## monoclinic Ca2Mg3Ir2Ga (Cm, no. 8)
ML-PBEsol + SOC results
electron-phonon resistivity at 300 K: 33.5 micro-ohm cm

## rhombohedral ZnInAsTe (R3m, no. 160), As vacancy (VAs)
ML-DD-RSH-CAM results
remark: further charges may be stable
(+/0) level relative to the valence band maximum: 0.84 eV

## orthorhombic LaS2Ge (201) surface (Pnma, no. 62)
ML-RPBE results
energy of hydrogen adsorption with the revised Perdew–Burke–Ernzerhof (RPBE) functional: 0.36 eV

## diamond(111) with a PtBi overlayer
ML-DFT (r2SCAN) results
interfacial energy per unit area (γ_int): 3.91 J/m²

## GaS monolayer contacted by AuIn2(111)
ML-r²SCAN+rVV10 results
unrelaxed work of adhesion: 0.28 J/m²

## Ca2Hf3O8 (C2/m)
ML-hybrid DFT (HSE06) results
high-frequency dielectric constant: 3.42

## Dion–Jacobson CsBiNb2O7
ML-DFT (r2SCAN) results
K_0: 61 GPa

## In0.875Al0.125As0.625P0.375/In0.1875Ga0.8125P heterojunction (substrate: InP(001))
ML-HSE06 + SOC results
remark: this method failed a lab check
valence band offset of In0.875Al0.125As0.625P0.375 with respect to In0.1875Ga0.8125P: -0.03 eV

## tetragonal Y12ScIn3 (212) surface (P4/mmm, no. 123)
ML-DFT (r2SCAN) results
surface energy σ: 1.05 J/m²

## amorphous In73As18Zn9 oxide
ML-DFT (r2SCAN) results
remark: a learned potential made the glass
static relative permittivity: 14.9

## YAlC (Cmcm), (001) surface
ML-RPBE results
ΔE_OH* (RPBE): -1.89 eV

## triclinic SiPO3N (P1, no. 1)
ML-DFT (r2SCAN) results
conduction-band effective mass: 0.59 mₑ

## cubic In7RhSiO8 (F-43m, no. 216)
ML-hybrid DFT (HSE06) results
high-frequency dielectric constant: 6.09

## Ga2O3(0001) (R-3c)/BiOF(001) (P4/nmm) heterojunction
ML-r²SCAN+rVV10 with HSE06 band edges results
valence band offset of Ga2O3 with respect to BiOF: 0.55 eV

## Al2Se3 (Cc), interstitial Se
ML-r²SCAN with HSE06 band edges results
remark: further charges may be stable
(+/0) level relative to the valence band maximum: 0.50 eV

## Sc4GaSnN2 (P-6m2), neutral Sc vacancy, Sc-rich
ML-DFT (r2SCAN) results
formation energy E_f: 3.21 eV

## Ta5Ni2MoAu (Cmmm)
ML-DFT (r2SCAN) results
electron-phonon resistivity at 300 K: 53 micro-ohm cm

## a-Si0.8Ga0.2O1.9/InGaP2 insulator-semiconductor interface
ML-r²SCAN with hybrid band edges results
remark: a learned potential made the glass; this method failed a lab check
ΔE_c (Si0.8Ga0.2O1.9 relative to InGaP2): 2.85 eV

## P6/mmm Li3N(10-10) on F-43m InAs(110)
ML-r²SCAN+rVV10 with HSE06 band edges results
valence band offset of Li3N with respect to InAs: -0.03 eV

## monoclinic C10H12La2O16 (P2_1/c, no. 14), Cl atom occupying an O lattice site (ClO)
ML-r²SCAN+rVV10 with HSE06 band edges results
remark: further charges may be stable
(+/0) level relative to the valence band maximum: 2.98 eV

## Hf4SnC2Sb (Pbcm)
ML-DFT (r2SCAN) results
heat of formation: -0.80 eV atom⁻¹

## monoclinic Na2TcBr6 (P2_1/c, no. 14)
ML-r²SCAN+rVV10 results
conduction-band effective mass: 4.4 mₑ

## YSF(0001) (P6_3/mmc) with a BaTiO3(100) (P4mm) overlayer
ML-r²SCAN+rVV10 results
remark: this method failed a lab check
ideal work of separation: 1.15 J/m²

## trigonal Mg2OI2 (0001) surface (P-3m1, no. 164)
ML-r²SCAN+rVV10 results
IP: 6.12 eV